Machine-learning estimates, not calculations

compound; method; remark; W_sep [J/m^2]
Pt(110) (Fm-3m) on a LaRh2(111) (Fd-3m) substrate; surrogate r²SCAN+rVV10; -; 3.89
Cu(111) (Fm-3m) on a Pd5B2(100) (C2/c) substrate; surrogate r²SCAN+rVV10; -; 3.09
Fd-3m LaRh2(110) on Fddd Sc2S3(001); surrogate r²SCAN+rVV10; this method failed a lab check: work of separation; 1.82
Cd(10-11) (P63/mmc) on a Ca2AsI(10-11) (R-3m) substrate; surrogate r²SCAN+rVV10; this method failed a lab check: work of separation; 0.73
Immm V3B4(110) on Pm-3m ScPd3(110); surrogate r²SCAN+rVV10; -; 3.62
HfTe5(021) (Cmcm) on a WB2(0001) (P63/mmc) substrate; surrogate r²SCAN+rVV10; -; 2.31
SrSn(111) (Cmcm) on a SmSI(0001) (R-3m) substrate; surrogate r²SCAN+rVV10; this method failed a lab check: work of separation; 0.44
ThNi2(0001) (P6/mmm) on a CsICl2(11-20) (R-3m) substrate; surrogate r²SCAN+rVV10; this method failed a lab check: work of separation; 2.66
WTe2(001) (Pmn21) on a Cu3Al(001) (Pmmn) substrate; surrogate r²SCAN+rVV10; -; 0.76
C2/m Ni3Sn4(100) on P42/mnm IrO2(110); surrogate r²SCAN+rVV10; -; 2.44
PtAl(110) (P213) on a CuInS2(101) (I-42d) substrate; surrogate r²SCAN+rVV10; this method failed a lab check: work of separation; 1.56
ScSb(100) (Fm-3m) on an YCuO2(11-20) (P63/mmc) substrate; surrogate r²SCAN+rVV10; this method failed a lab check: work of separation; 1.08
Rb2S(110) (Fm-3m) on a NdPdBi(110) (F-43m) substrate; surrogate r²SCAN+rVV10; -; 0.71
P4/mcc TaTe4(100) on P-421m BaS3(100); surrogate r²SCAN+rVV10; this method failed a lab check: work of separation; 0.33
Li2CN2(101) (I4/mmm) on a MgF2(101) (P42/mnm) substrate; surrogate r²SCAN+rVV10; -; 0.77
Fm-3m La(100) on P21/m HfSe3(001); surrogate r²SCAN+rVV10; this method failed a lab check: work of separation; 3.45
MoTe2(001) (P21/m) on a TiRu(100) (Pm-3m) substrate; surrogate r²SCAN+rVV10; -; 2.17
Fd-3m MgCu2(111) on I-42d ZnSnAs2(110); surrogate r²SCAN+rVV10; this method failed a lab check: work of separation; 1.68
YCuO2(10-10) (P63/mmc) on a ZnS(110) (F-43m) substrate; surrogate r²SCAN+rVV10; -; 0.77
Pm-3m ScRh3(100) on P63/mmc Ti2AlC(0001); surrogate r²SCAN+rVV10; -; 5.96
PtO2(100) (Pnnm) on a CoF2(100) (P42/mnm) substrate; surrogate r²SCAN+rVV10; -; 2.5
TiTe2(0001) (P-3m1) on an Al(100) (Fm-3m) substrate; surrogate r²SCAN+rVV10; -; 0.58
AgAlTe2(110) (I-42d) on a HfS2(0001) (P-3m1) substrate; surrogate r²SCAN+rVV10; -; 0.17
Im-3m K(111) on Im-3m Li(110); surrogate r²SCAN+rVV10; -; 0.42
Nb3Sn(100) (Pm-3n) on a Co2FeGa(100) (Fm-3m) substrate; surrogate r²SCAN+rVV10; -; 4.09
Pm-3m FeCo(110) on P-3m1 SiTe2(01-11); surrogate r²SCAN+rVV10; -; 2.55
LaRu2(100) (Fd-3m) on a NbSb2(20-1) (C2/m) substrate; surrogate r²SCAN+rVV10; -; 2.56
AgTaF6(001) (P42/mcm) on a LiZnN(110) (F-43m) substrate; surrogate r²SCAN+rVV10; -; 1.13
HoTl(100) (Pm-3m) on a ScAl3(100) (Pm-3m) substrate; surrogate r²SCAN+rVV10; -; 2.47
Fm-3m Co(110) on Im-3m W(100); surrogate r²SCAN+rVV10; -; 4.62
P4/nmm TaMoN(001) on Pnnm CuSe2(010); surrogate r²SCAN+rVV10; -; 1.38
SrMg(110) (Pm-3m) on a SrHfO3(010) (Pnma) substrate; surrogate r²SCAN+rVV10; this method failed a lab check: work of separation; 0.91